Predictions of a model fitted to DFT

SnO2(101) covered by Pd(001) by ML-r²SCAN+rVV10 with HSE06 band edges → n-SBH 0.31 eV
cerium niobium oxide CeNbO4 (space group I41/amd), hydrogen in an interstitial position (H_i) by ML-DD-RSH-CAM (remark: further charges may be stable) → charge-state transition level (+1/0) referenced to the VBM 3.02 eV
In4CuGeO4F16 (space group P-1) by ML-r²SCAN and r²SCAN+rVV10 → optical permittivity ε_opt 2.70
Fm-3m PtIn2(111)/P42/mbc SeO2(100) interface by ML-r²SCAN+rVV10 with HSE06 band edges (remark: this method failed a lab check) → n-SBH 1.18 eV
a-Pr0.6Ti0.4O1.7–InGaAs2 interface by ML-r²SCAN with hybrid band edges (remark: a learned potential made the glass; this method failed a lab check; 4f levels left out) → CBO (Pr0.6Ti0.4O1.7 relative to InGaAs2) 2.51 eV
Al3Os on amorphous HfO2 by ML-r2SCAN (remark: a learned potential made the glass) → work of separation with slabs frozen at the interface geometry 2.22 J/m2
YK5SiF12 (space group P63/mmc) by ML-r2SCAN (remark: without LO-TO splitting) → highest optical phonon frequency at Γ 737 cm^-1
TaAl3 on Si(111) by ML-r2SCAN → interfacial energy 1.26 J/m2